Learned estimates of DFT results for real and hypothetical materials (not calculations):

Compound; Space group; Functional; Energy distance to the next-lowest conduction band with the same spin orientation [eV]
SrTcNi6WO12; P-1; ML-r2SCAN+U; 0.06
ordered K0.6Na0.4GdTe4; P-31c; ML-r2SCAN+rVV10; 0.00
K4Co7O14; R3; ML-r2SCAN+U+rVV10; 0.03
Rb3MnBa3S8; R-3m; ML-r2SCAN+rVV10; 0.16
Mg3NpO4(OH)2; Fdd2; ML-DFT-r2SCAN; 0.01
Cs2BrGdCl6; Fm-3m; ML-r2SCAN+rVV10; 0.07
K3NpBr6; R-3; ML-r2SCAN+rVV10; 0.01
PbMnF5; C2/c; ML-r2SCAN+U; 0.87
CaSc2VO6; P1; ML-r2SCAN+U; 0.06
Ru3S5F2; Pc; ML-r2SCAN+rVV10; 0.10
Ni2HTeO6; P1; ML-DFT-r2SCAN; 1.68
Mn2SnO4; P1; ML-r2SCAN+U; 2.23
Mn3GeO8; P63mc; ML-r2SCAN+U; 0.02
TlRuH2Br8; P-1; ML-r2SCAN+rVV10; 0.14
Ca5Cr3O12Br; P63; ML-r2SCAN+U; 0.00
Ir17At24N6; Imm2; ML-r2SCAN+U; 0.11
SrGeCrO6; P312; ML-r2SCAN+U; 0.44
NiCo2(P2O7)2; P1; ML-r2SCAN+U; 0.07
SrMg2FeH8; P-3m1; ML-DFT-r2SCAN; 0.49
Cs3CuCl5; Ibam; ML-r2SCAN+rVV10; 0.00
K2CaCeS4; P2/m; ML-r2SCAN+rVV10; 0.00
CuCo4O8; R-3m; ML-r2SCAN+U; 0.07
Tl2NaCrCl6; Fm-3m; ML-r2SCAN+U+rVV10; 0.22
Sc6Nb4Cu4O21; R3m; ML-r2SCAN+U; 0.02
MgLa3Mo2O8; Cm; ML-r2SCAN+U; 0.18
BeCuVO4(OH); P212121; ML-DFT-r2SCAN; 0.00
Sc3UCrS8; P-1; ML-DFT-r2SCAN; 0.07
Ba5SmTaTlRu2O15; P-1; ML-DFT-r2SCAN; 0.05
Cs3YbV2Bi2O11; P63mc; ML-DFT-r2SCAN; 0.18
KV3O6(SbO4)2; P1; ML-r2SCAN+U; 0.15
MnCrTi3(PO4)6; P1; ML-r2SCAN+U; 0.05
Sr16Ni8O29; P1; ML-r2SCAN+U; 0.01